Learned estimates of DFT results for real and hypothetical materials (not simulated directly)

1. a-Ga₀.₃₅Si₀.₃Zn₀.₂₂Sn₀.₁₃O₁.₆: ML-r²SCAN+rVV10 (remark: a learned potential made the glass) density 4.46 g/cm³
2. Pb₀.₅Ba₀.₅ZrO₃/SrTi₀.₂₅Zr₀.₇₅O₃ heterostructure, coherently strained to (001)-oriented PrScO₃: an ML model of a dielectric-dependent hybrid+SOC (remark: this method failed a lab check) hole barrier from the first layer into the second 0.89 eV
3. pyrochlore Ca₂Ta₂O₇, interstitial H: an ML model of the study of a defect (r²SCAN, against HSE06's band edges, with one trapped carrier's self-interaction removed) (remark: further charges may be stable) defect's formation energy in mid-gap, under the growth that favours it 0.60 eV
4. Pm-3m KMgF3(100) on I-42d AgAlSe2(103), fit 3: ML-r²SCAN+rVV10 with HSE06 band edges valence offset (film less substrate) -3.82 eV
5. Al2ZnCdGa2S8 [R-3m]: ML-r²SCAN+rVV10 energy of formation -0.91 eV/atom
6. Co2 Gd1 In3 O12 Tc2 [R3c], Sc atom occupying a Tc lattice site: an ML model of the study of a defect (r²SCAN, against HSE06's band edges, with one trapped carrier's self-interaction removed) (remark: further charges may be stable) defect's formation energy in mid-gap, under the growth that favours it 0.97 eV
7. LaPdGe [P63/mmc], (10-10) surface: ML-r2SCAN work function 3.60 eV
8. Ag1 Ca5 O6 [C2/m]: ML-HSE06 electronic permittivity 4.33
9. Ca1 Co3 O12 Ti4 [Im3̄], neutral vacancy on the Ti sublattice, Ti-rich limit: ML-r²SCAN+U defect formation energy 11.90 eV
10. Ca2 F1 N1 [R3̄m]: ML-HSE06 electronic permittivity 3.84
11. Mn4 O9 P2 [P3̄c1]: ML-r²SCAN+U bulk modulus 148 GPa
12. B2 P1 Sb1 [R3m]: ML-HSE06 estimated band gap 1.06 eV
13. CaAlCrO4 [Imma]: ML-r2SCAN shear modulus 57 GPa
14. largely disordered TaZn/SiO₂: ML-r2SCAN (remark: a learned potential made the glass) unrelaxed work of separation 1.79 J/m²
15. LaGa₂/AlSb (110) contact: ML-r²SCAN with HSE06 band edges (remark: this method failed a lab check) electron barrier 0.81 eV
16. P-4m2 HgCdTe2(100) [zincblende (110)] on F-43m SiC(110): ML-r²SCAN+rVV10 with HSE06 band edges valence offset (film less substrate) 0.99 eV
17. Ba12 Br5 Ca1 F25 Ru1 [C2/m]: ML-HSE06 electronic permittivity 2.49
18. C3 Ca2 Mg1 O9 [P31c]: ML-r2SCAN electronic permittivity by r2SCAN 2.61
19. La3Co25Si6Ge12 [P-3m1]: ML-r2SCAN plasma energy in r2SCAN 2.23 eV
20. RbTaO3 [Pna21]: ML-r²SCAN+rVV10 estimated band gap 3.49 eV
21. C₁₂H₆MnN₂O₄ [P2₁/m]: ML-r²SCAN+rVV10 mean electron mass 4.6 m_e
22. Au1 Mg2 Pd5 [Pbam], neutral vacancy on the Pd sublattice, Pd-rich limit: ML-r2SCAN defect formation energy 1.08 eV
23. Ba3Ga2O6 [I4/mmm], (103) surface, from the bulk band edges: ML-HSE06 ionization energy 4.43 eV
24. UZrC2 [I41/amd], C migration by the vacancy mechanism, path: the easiest: ML-r²SCAN on a learned potential's paths migration barrier 2.70 eV
25. Ag1 S7 Si1 Tb3 [P6₃], Ag on the Si site, in the growth environment that most promotes this defect: ML-r²SCAN with HSE06 band edges (remark: further charges may be stable) formation energy with Fermi level in mid gap 1.68 eV
26. Cd6 Fe8 Mg2 Sc5 [R3̄], (0001) surface: ML-r2SCAN surface energy 0.93 J/m2
27. Sc₀.₇Ge₀.₀₇Sb₀.₂₃ amorphous alloy: ML-r²SCAN+rVV10 (remark: a learned potential made the glass) Young's modulus 74 GPa
28. Sn1 Te2 Ti1 [R3̄m]: ML-HSE06 estimated band gap 0.00 eV
29. Li2P3 [C2/m]: ML-r2SCAN mean lattice thermal conductivity with one isotope of each element at 300 K by the Boltzmann equation in r2SCAN 2.17 W/(m K)
30. B3 In21 N34 Sc2 Zr6 [Pm], neutral vacancy on the B sublattice, B-rich limit: ML-r2SCAN defect formation energy 5.50 eV
31. Al1 Cs1 H8 N4 [P4/n]: ML-r²SCAN+rVV10 (remark: without LO-TO splitting) top optical phonon 3663 cm-1
32. Ti₃InN (110) (Pm3̄m) grown on NbTe₂ (0001) (P6₃/mmc): ML-r²SCAN+rVV10 (remark: this method failed a lab check) work of separation 2.47 J/m²